{"formula": "Fe3Mo5", "sg": "I4/mcm", "case": "neutral Mo monovacancy (V_{Mo}), Mo-rich conditions", "xc": "ML-r2SCAN meta-GGA", "formation energy [eV]": 2.36}
{"formula": "BaSnF6 (barium hexafluorostannate)", "sg": "Cmme", "xc": "ML-HSE06 hybrid DFT", "predicted band-gap energy [eV]": 7.42}
{"formula": "NaBO2 (sodium metaborate)", "sg": "C2/m", "xc": "ML-r2SCAN meta-GGA", "elastic shear modulus [GPa]": 22.8}
{"formula": "(010) C6H12Br2GeSe2 surface", "sg": "Cmc21", "xc": "ML-r2SCAN+rVV10", "surface energy per unit area [J m-2]": 0.12}
{"formula": "(101) Hf3Sc3N5 surface", "sg": "Cm", "xc": "ML-DFT (PBEsol)", "surface energy per unit area [J m-2]": 1.70}
{"formula": "(11-21) Pt2CeB surface", "sg": "P6222", "xc": "ML-RPBE", "DFT-RPBE adsorption energy E_ads of O [eV]": -1.85}
{"formula": "(0001) FeBa2N3 surface", "sg": "P63/mmc", "xc": "ML-r2SCAN meta-GGA", "*NH3 adsorption energy ΔE from r2SCAN [eV]": -0.75}
{"formula": "PdSeO3·H2O", "sg": "P21/c", "xc": "ML-HSE06 hybrid DFT", "predicted band-gap energy [eV]": 3.56}
{"formula": "a-Zn-Si-O (cation ratio Zn:Si = 65:35)", "xc": "ML-r2SCAN+rVV10", "remark": "a learned potential made the glass", "E-modulus [GPa]": 80}
{"formula": "Os(0001) on Mg-ended KMgF3(001) (cubic perovskite structure)", "xc": "ML-r2SCAN+rVV10", "remark": "this method failed a lab check", "W_sep [J m-2]": 0.56}
{"formula": "GeSb2Te4 (0001) covered by IrO2 (101), fit 2", "xc": "ML-r2SCAN+rVV10 with HSE06 band edges", "remark": "this method failed a lab check", "Ec − EF at the interface [eV]": 0.07}
{"formula": "RbSb5S8", "sg": "Cm", "xc": "ML-r2SCAN+rVV10 and HSE06", "static dielectric constant": 42.4}